Machine-learning estimates, not calculations

Q: What does ML-estimated DFT-HSE06 give for interstitial Na next to interstitial Na in diamond cubic Si [Fd-3m]?
A: The binding energy E_b (positive means attraction) for neutral pair from neutral constituents is -0.03 eV.

Q: What does ML-predicted DFT-HSE06 give for N at an interstitial site paired with a Mo atom occupying a Ga lattice site in GaP (gallium monophosphide)?
A: The binding energy E_b (positive means attraction) for Mo_Ga• + N_i′ -> (Mo_Ga-N_i)× is 1.22 eV.